{"compound": "BaMnZn4", "space_group": "C2/m", "method": "ML-DFT-r2SCAN", "ρ_0λ product [×10⁻¹⁶ Ω m²]": 27.6}
{"compound": "rhombohedral Cu5Si2As4Pd5", "space_group": "#160", "method": "ML-DFT-r2SCAN", "ρ_0λ product [×10⁻¹⁶ Ω m²]": 15.3}
{"compound": "trigonal ordered In0.5Al0.5Sn", "space_group": "#162", "method": "ML-DFT-r2SCAN", "ρ_0λ product [×10⁻¹⁶ Ω m²]": 10.0}
{"compound": "orthorhombic TiAuGa2", "space_group": "#63", "method": "ML-DFT-r2SCAN", "ρ_0λ product [×10⁻¹⁶ Ω m²]": 20.3}
{"compound": "cubic Sr6CSn2", "space_group": "#225", "method": "ML-r2SCAN+rVV10", "ρ_0λ product [×10⁻¹⁶ Ω m²]": 198}
{"compound": "tetragonal Sc2Si", "space_group": "#139", "method": "ML-DFT-r2SCAN", "ρ_0λ product [×10⁻¹⁶ Ω m²]": 24.9}
{"compound": "tetragonal Cu2HgGaS4", "space_group": "#121", "method": "ML-DFT-r2SCAN", "ρ_0λ product [×10⁻¹⁶ Ω m²]": 24.2}
{"compound": "ScRhAs", "space_group": "P-62m", "method": "ML-DFT-r2SCAN", "ρ_0λ product [×10⁻¹⁶ Ω m²]": 18.8}
{"compound": "trigonal YHfPd2Si2", "space_group": "#164", "method": "ML-DFT-r2SCAN", "ρ_0λ product [×10⁻¹⁶ Ω m²]": 17.2}
{"compound": "Ca2NiP3", "space_group": "P21/c", "method": "ML-DFT-r2SCAN", "ρ_0λ product [×10⁻¹⁶ Ω m²]": 37.8}
{"compound": "hexagonal La5Pb3I", "space_group": "#193", "method": "ML-DFT-r2SCAN", "ρ_0λ product [×10⁻¹⁶ Ω m²]": 74}
{"compound": "trigonal KMg3Ga8", "space_group": "#156", "method": "ML-DFT-r2SCAN", "ρ_0λ product [×10⁻¹⁶ Ω m²]": 16.3}
{"compound": "cubic ordered Cu2In0.5Al0.5", "space_group": "#216", "method": "ML-DFT-r2SCAN", "ρ_0λ product [×10⁻¹⁶ Ω m²]": 11.9}
{"compound": "orthorhombic SrRhRu4", "space_group": "#51", "method": "ML-DFT-r2SCAN", "ρ_0λ product [×10⁻¹⁶ Ω m²]": 11.3}
{"compound": "orthorhombic Pd3S3Au2", "space_group": "#71", "method": "ML-DFT-r2SCAN", "ρ_0λ product [×10⁻¹⁶ Ω m²]": 34.1}
{"compound": "monoclinic La4Pd2Th5", "space_group": "#10", "method": "ML-DFT-r2SCAN", "ρ_0λ product [×10⁻¹⁶ Ω m²]": 18.9}
{"compound": "ScCoAuAl", "space_group": "F-43m", "method": "ML-DFT-r2SCAN", "ρ_0λ product [×10⁻¹⁶ Ω m²]": 19.2}
{"compound": "orthorhombic Sc11Co4Ta9", "space_group": "#65", "method": "ML-DFT-r2SCAN", "ρ_0λ product [×10⁻¹⁶ Ω m²]": 22.2}
{"compound": "Y2Au2In", "space_group": "Cmmm", "method": "ML-DFT-r2SCAN", "ρ_0λ product [×10⁻¹⁶ Ω m²]": 15.1}
{"compound": "La4BiTe3", "space_group": "I4/mmm", "method": "ML-r2SCAN+rVV10", "ρ_0λ product [×10⁻¹⁶ Ω m²]": 18.7}
{"compound": "Nb2Mg", "space_group": "P-3m1", "method": "ML-DFT-r2SCAN", "ρ_0λ product [×10⁻¹⁶ Ω m²]": 11.2}
{"compound": "Ni2GaAl", "space_group": "Pmmn", "method": "ML-DFT-r2SCAN", "ρ_0λ product [×10⁻¹⁶ Ω m²]": 9.3}
{"compound": "tetragonal NiSr2AlO", "space_group": "#123", "method": "ML-r2SCAN+rVV10", "ρ_0λ product [×10⁻¹⁶ Ω m²]": 21.0}
{"compound": "rhombohedral CaLaCoN4", "space_group": "#166", "method": "ML-DFT-r2SCAN", "ρ_0λ product [×10⁻¹⁶ Ω m²]": 55.7}